Estimated by a model fitted to DFT

With surrogate HSE06, we obtain for a nearest-neighbor pair of a Co atom at an interstitial site and Zr on the Al site in α-Al2O3 (remark: shallow levels aren't counted) a -1/-2 thermodynamic level (from VBM) of 7.71 eV.
Calculations on the Al_C-Mn_i pair in 3C-SiC with surrogate HSE06 (remark: shallow levels aren't counted) yield a E(+2/+1) − E_VBM of 1.05 eV.
Calculations on one Ca atom in place of a host Si atom next to the K_i defect in silicon with ML-predicted HSE06 (remark: shallow levels aren't counted) yield a location of ε(+1/0) above the valence band edge of 0.4 eV.
Calculations on a nearest-neighbor pair of interstitial Cu and a P_C substitution in diamond with surrogate HSE06 (remark: shallow levels aren't counted) yield a transition level for 0/-1 relative to the VBM of 5.15 eV.
Calculations on Be on Ge's site next to interstitial O in zinc-blende SiGe (an ordered alloy) with estimated HSE06 (remark: shallow levels aren't counted) yield a 0/-2 charge-state transition energy above the VBM of 0.05 eV.
Calculations on the O interstitial immediately neighbouring one K atom in an interstitial position in bixbyite In2O3 with ML-HSE06 (remark: shallow levels aren't counted) yield a (+1/-1) level measured from the valence band maximum of 2.01 eV.
Calculations on the 1NN complex of one Ge atom in place of a host Sr atom with the Sc_Ti substitutional defect in tetragonal SrTiO3 with ML-predicted HSE06 (remark: shallow levels aren't counted) yield a +1/-1 charge-state transition energy above the VBM of 2.35 eV.
With surrogate HSE06, we obtain for Br in place of one N atom paired with interstitial Cr in beta-Si3N4 (remark: shallow levels aren't counted) a +3/+2 level relative to the VBM of 1.81 eV.
Calculations on C on O's site next to Mo on Ga's site in β-Ga2O3 with ML-predicted HSE06 (remark: shallow levels aren't counted) yield a +5/+4 thermodynamic level (from VBM) of 1.59 eV.
Calculations on the Si-on-Al substitution directly beside B substituting for La in rhombohedral LaAlO3 with ML-HSE06 (remark: shallow levels aren't counted) yield an energy of the +4/+3 transition above the valence band top of 0.01 eV.
With surrogate HSE06, we obtain for W on Hf's site next to interstitial Li in HfZrO4 [Pc] (an ordered alloy) (remark: shallow levels aren't counted) a 0/-1 level, VBM-referenced of 4.68 eV.
With estimated HSE06, we obtain for a vacancy on the O sublattice with an interstitial Ni atom as its nearest neighbour in rock-salt MgO (remark: shallow levels aren't counted) a +3/+2 charge-state transition energy above the VBM of 1.71 eV.